Source of all values: a machine-learned model estimating the named method's output, not calculations or measurements. Some random noise has been added.

Density functional theory with surrogate r2SCAN puts the dopant segregation energy for the Ag interstitial sitting between the CaGe film and the Si(001) surface (remark: an idealized interface) at -1.57 eV.
What does surrogate r2SCAN give for the dopant segregation energy (best interface site relative to the semiconductor interior, negative if the interface is preferred) of Mg on a host lattice site located at the Si(110)/Mo3Ge (A15) boundary (remark: an idealized interface)? -2.52 eV.
Using surrogate r2SCAN, we find that the segregation energy (negative when the best interface site is more stable than a site inside the semiconductor) for TiPt3 (relaxed from COD 1539263) on Si(001) with one C atom in place of a host Si atom at the interface (remark: an idealized interface) is -0.25 eV.
Surrogate r2SCAN predicts the segregation energy (best interface site versus semiconductor bulk, negative values favour pile-up) for In occupying one Si site placed at the PdGe-on-Si(001) interface (remark: an idealized interface) to be -1.3 eV.
Using surrogate r2SCAN, we find that the interfacial dopant segregation energy for the amorphous SiO2/Ge(001) interface with the Mn interstitial (remark: an idealized interface; a learned potential made the glass) is about -0.4 eV.
According to surrogate r2SCAN, the solute segregation energy (energy with the dopant at its preferred interface site less that with it in the semiconductor) for an interface between Li and SiGe(001) containing the Sb-on-Si substitution (remark: an idealized interface) equals -0.4 eV.
Modelling the W interstitial at the interface of Si(111) with an overlayer of PdGe (remark: an idealized interface) with surrogate r2SCAN, one finds that the segregation energy per dopant atom is -1.6 eV.
The segregation energy (minimum dopant energy over interface sites minus its energy within the semiconductor) obtained with surrogate r2SCAN for interstitial Zn where V3Ge meets Si(110) (remark: an idealized interface) is -2.0 eV.
For the Ni2Ga3 (relaxed from COD 7221118)/Si(001) heterointerface hosting an extra Cr atom between lattice sites (remark: an idealized interface), we find the surrogate r2SCAN segregation energy per dopant atom to be -1.9 eV.
The short answer is that the surrogate r2SCAN bulk-to-interface segregation energy for a substitutional Sn atom at the interface between TiSi (FeB type) and Ge(111) (remark: an idealized interface) is -0.4 eV.
The value we adopt for the surrogate r2SCAN dopant segregation energy (best interface site relative to the semiconductor interior, negative if the interface is preferred) of substitutional Ge sitting between the amorphous La0.8Si0.2O1.6 film and the Si(001) surface (remark: an idealized interface; a learned potential made the glass) is about 0.0 eV.
